formula; symmetry; system; theory; remark; result
Al3 Cd1; Pm3̄m; (110)-oriented surface; ML-DFT-PBEsol; -; work function Φ 4.16 eV
Co1 Cu1 F6 Li1; P4₂nm; -; ML-hybrid DFT (HSE06); -; estimated electronic band gap 3.31 eV
ScNi on top of O-terminated diamond (110); -; -; ML-DFT (r2SCAN); -; interfacial energy σ -4.35 J/m2
Ba3YN3; P63/m; (0001) surface; ML-RPBE; -; adsorption energy of OOH calculated with the RPBE functional 2.43 eV
Be2 Ge7 Mg8 P16; P2₁/m; -; ML-HSE06 with spin-orbit coupling where it matters, averaged at 300 K, over all directions; -; direction-averaged hole mass from HSE06 0.57 m₀
P4/mmm MnPd(101) on F-43m ZnSe(110); -; -; ML-r2SCAN+rVV10 with HSE06 band edges; this method failed a lab check; n-type SBH 0.60 eV
Hf2 In1 Mn1; P4/mmm; -; ML-DFT (r2SCAN); -; r2SCAN plasma frequency 3.04 eV
Cs1 Mo2 Se8 Te3 Tl5 Zr1; R3; zirconium vacancy migration, ion charge: 1, path: the easiest; ML-r2SCAN on a learned potential's paths; -; migration barrier 1.42 eV